Estimated by a model fitted to DFT

When α-Mg3Sb2(0001) grown on tetragonal magnesium silicon arsenide (100) is calculated with surrogate r2SCAN+rVV10, the ideal work of separation is 1.13 J/m².
When P4/mmm PdHg(101) on Fm-3m HfC(100) is calculated with surrogate r2SCAN+rVV10, the ideal work of separation is 1.7 J/m².
When Im-3m Ta(100) on Pnnm CaCl2(100) is calculated with surrogate r2SCAN+rVV10 (remark: this method failed a lab check: work of separation), the ideal work of separation is 0.63 J/m².
When orthorhombic Rb2PtS2(011) grown on trigonal SrMg2Bi2(0001) is calculated with surrogate r2SCAN+rVV10, the ideal work of separation is 0.45 J/m².
When P-421m BaS3(100) on P63/mmc SrIn2P2(0001) is calculated with surrogate r2SCAN+rVV10, the ideal work of separation is 1.58 J/m².
When cubic Ta3Al2C(110) grown on fcc palladium(111) is calculated with surrogate r2SCAN+rVV10, the ideal work of separation is 5.21 J/m².
When monoclinic Ni3Sn4(001) grown on WC-type molybdenum phosphide (0001) is calculated with surrogate r2SCAN+rVV10, the ideal work of separation is 3.95 J/m².
When cubic BaMoO3(100) grown on PbFCl-type neodymium oxychloride (001) is calculated with surrogate r2SCAN+rVV10 (remark: this method failed a lab check: work of separation), the ideal work of separation is 0.93 J/m².
We ran surrogate r2SCAN+rVV10 on a palladium(111) coating on Hf-terminated orthorhombic perovskite-structured strontium hafnate (010) (remark: this method failed a lab check: a work of adhesion's change between two substrates) and found that its ideal work of separation is 1.47 J/m².
When hexagonal pentatitanium trisilicide (10-10) grown on brownmillerite-type dicalcium aluminate (010) is calculated with surrogate r2SCAN+rVV10 (remark: this method failed a lab check: work of separation), the ideal work of separation is 2.56 J/m².
When cubic TaIr3(100) grown on orthorhombic palladium monogermanide (101) is calculated with surrogate r2SCAN+rVV10, the ideal work of separation is 3.98 J/m².
When Ru(0001) on Li3PO4(110) (lithiophosphate structure) is calculated with surrogate r2SCAN+rVV10 (remark: this method failed a lab check: a work of adhesion's change between two substrates), the ideal work of separation is 0.8 J/m².
We ran surrogate r2SCAN+rVV10 on Pm-3m TiRe(100) on P63/mmc Tm(10-11) and found that its ideal work of separation is 4.02 J/m².
When cubic scandium monoselenide (100) grown on orthorhombic molybdenum trioxide (100) is calculated with surrogate r2SCAN+rVV10 (remark: this method failed a lab check: work of separation), the ideal work of separation is 2.13 J/m².
When hexagonal Ti2InN(0001) grown on orthorhombic K2PtS2(001) is calculated with surrogate r2SCAN+rVV10 (remark: this method failed a lab check: work of separation), the ideal work of separation is 0.46 J/m².
When Pnma GeSe(100) on Pnma SrH2(100) is calculated with surrogate r2SCAN+rVV10, the ideal work of separation is 0.64 J/m².